Rough figures, taken from calculations and perturbed at random

| Crystal | Space group | System | Functional | Remark | Result |
|---|---|---|---|---|---|
| monoclinic HfO2 | P21/c | Nb on Hf's site next to interstitial H | approximate HSE06 hybrid DFT | - | transition level above valence band (+1/0) 3.81 eV |
| HfSiO4 | I41/amd | F on O's site next to Ti on Hf's site | approximate HSE06 hybrid DFT | - | transition level above valence band (0/-1) 5.49 eV |
| wurtzite gallium nitride | - | Ga<sub>i</sub>–Sc<sub>Ga</sub> | approximate HSE06 hybrid DFT | Sc_Ga–Ga_i(+1) has rearranged away from the named sites; the host may rearrange around Sc_Ga–Ga_i(-1) | transition level above valence band (+1/-1) 3.33 eV |
| cubic diamond (carbon) | - | V<sub>C</sub>–Al<sub>C</sub> | approximate HSE06 hybrid DFT | Al_C–v_C(-3) may not be converged | transition level above valence band (-2/-3) 3.28 eV |
| β-gallium oxide | - | N<sub>O</sub>–In<sub>Ga</sub> | approximate HSE06 hybrid DFT | - | transition level above valence band (0/-1) 2.34 eV |
| monoclinic ZrO2 | P21/c | vacancy of O next to a vacancy of Zr | approximate HSE06 hybrid DFT | the host may rearrange around v_O–v_Zr(0) | transition level above valence band (0/-2) 1.86 eV |
| HfZrO4 | Pc | Al on Hf's site next to Ta on Hf's site, an ordered alloy | approximate HSE06 hybrid DFT | - | transition level above valence band (+1/0) 1.32 eV |
| α-quartz SiO2 | P3221 | C on O's site next to interstitial F | approximate HSE06 hybrid DFT | C_O–F_i(+3) can rearrange into a lower defect; C_O–F_i(+3) may not be converged; C_O–F_i can rearrange into a lower defect; the host may rearrange around C_O–F_i(+3) | transition level above valence band (+3/+1) 0.91 eV |
| zinc-blende cadmium telluride | - | V<sub>Te</sub>–Cl<sub>Te</sub> | approximate HSE06 hybrid DFT | the host may rearrange around Cl_Te–v_Te(+1) | transition level above valence band (+3/+1) 0.85 eV |
| 2H-MoS2 | P63/mmc | F on S's site next to a vacancy of S | approximate HSE06 hybrid DFT | at or just beyond a band edge in HSE06 | transition level above valence band (-1/-2) 1.08 eV |
| θ-alumina | - | V<sub>Al</sub>–N<sub>O</sub> | approximate HSE06 hybrid DFT | N_O–v_Al(+2) can rearrange into a lower defect; N_O–v_Al can rearrange into a lower defect | transition level above valence band (+3/+2) 0.96 eV |
| 4H-SiC | P63mc | P on C's site next to P on Si's site | approximate HSE06 hybrid DFT | - | transition level above valence band (+2/0) 2.51 eV |
| rhombohedral LaAlO3 | R-3c | F on O's site next to Hf on Al's site | approximate HSE06 hybrid DFT | - | transition level above valence band (+2/+1) 5.59 eV |
| cubic boron arsenide | F-43m, no. 216 | As<sub>B</sub>–As<sub>B</sub> | approximate HSE06 hybrid DFT | - | transition level above valence band (+3/+2) -0.36 eV |
| diamond cubic Si | Fd-3m | Pt on Si's site next to Sb on Si's site | approximate HSE06 hybrid DFT | - | transition level above valence band (+1/0) 0.31 eV |
| wurtzite beryllium oxide | P6<sub>3</sub>mc, no. 186 | V<sub>O</sub>–B<sub>Be</sub> | approximate HSE06 hybrid DFT | B_Be–v_O can rearrange into a lower defect | transition level above valence band (+1/-1) 6.55 eV |